Please note that all values here are machine-learned estimates of the indicated method's results, not actual calculations or measurements. Some random noise has been added.

The entry for As on a host lattice site placed at the Er-on-Si(110) interface (remark: an idealized interface) records the surrogate r2SCAN dopant segregation energy as -1.4 eV.
For one B atom in an interstitial position placed at the Al-on-Si(110) interface (remark: an idealized interface), the surrogate r2SCAN solute segregation energy (energy with the dopant at its preferred interface site less that with it in the semiconductor) is -3.2 eV.
For reference, the surrogate HSE06 binding energy E_b for neutral pair from neutral constituents (positive if bound) for a beryllium–lithium defect pair (Be_Si–Liᵢ) in zinc-blende Si₀.₅Ge₀.₅ (F4̄3m, ordered alloy phase) is 1.4 eV.
The surrogate r2SCAN+rVV10 prediction for the relaxed adhesion energy (work per area to split the interface, minimized over which surface keeps the impurity) of the Ni(111)/β-silicon nitride-structured Si<sub>3</sub>N<sub>4</sub>(0001) stack with 8.0 atoms of Cl per square nanometre between the layers (remark: this method failed its lab check) is 0.4 J/m^2.
For Mn on Ti's site next to Ni on Ti's site in anatase TiO2 (I41/amd), the pair binding energy (energy cost of separating the pair) for neutral defects expected from surrogate HSE06 is 1.0 eV.
For the binding energy (positive if they attract) (between neutral defects) for a Mg-for-Si substitution neighboring a Si-site vacancy (Mg_Si–V_Si) in zircon-type ZrSiO4, the surrogate HSE06 value is 3.0 eV.
For a system consisting of Bi on the Si sublattice at the Si(111) face beneath a layer of HfNi<sub>2</sub>Si<sub>2</sub> (relaxed from COD 1539240) (remark: an idealized interface), the surrogate r2SCAN interface segregation energy (referenced to the dopant inside the semiconductor, negative if the best interface site attracts it) is -1.31 eV.
Next is the Cr interstitial added to the Mg3V cluster in Ge (remark: all defects neutral), where surrogate HSE06 puts the stepwise interstitial binding energy at 2.8 eV.
The surrogate HSE06 data give the association energy for neutral pair from neutral constituents (isolated defects minus complex) for a pair made of a substitutional N impurity and a substitutional Zr impurity in Si-I as about 2.0 eV.
We report the surrogate r2SCAN+rVV10 relaxed work of adhesion for a film of Pt(111) on CaF<sub>2</sub>(111) with 0.85 ML of O at the interface (remark: this method failed a lab check: a work of adhesion's change between two substrates) as about 0.5 J/m^2.
According to surrogate r2SCAN, the relaxed separation energy per unit area for a layer of Pd(111) on a substrate of polar orthorhombic hafnia-structured ZrO<sub>2</sub>(210) with Ti at a coverage of 0.19 ML sandwiched between them (remark: not checked against measurements) equals 1.8 J/m^2.
Our surrogate HSE06 estimate of the Eb (energy released on pairing) for neutral defects for a complex of Cr in an interstitial position and S incorporated on the O sublattice in α-quartz GeO₂ is 0.2 eV.
For Au(111) on MoC(10-10) with a sheet density of 8.9e14 C atoms per cm² where the two meet (remark: this method has passed no lab check, and failed one on pairs that react), the work of separation (relaxed, with the impurity staying on whichever surface gives the lower energy) expected from surrogate r2SCAN+rVV10 is 0.6 J/m^2.
